{"formula": "Ca2Rh2GeP", "sg": "Pmc21", "xc": "ML-r2SCAN", "elastic tensor component C66 [GPa]": 42.5}
{"formula": "Br2Cl2SrTl2", "sg": "#139", "xc": "ML-r2SCAN", "Eg (r2SCAN, no SOC) [eV]": 3.76}
{"formula": "AgTl2SbS4", "sg": "I-4", "xc": "ML-r2SCAN+rVV10", "D_calc [g/cc]": 5.91}
{"formula": "K3PuS6Y2", "sg": "#12", "xc": "ML-r2SCAN+rVV10 and r2SCAN", "absolute infrared intensity of the most intense band [km/mol]": 1374}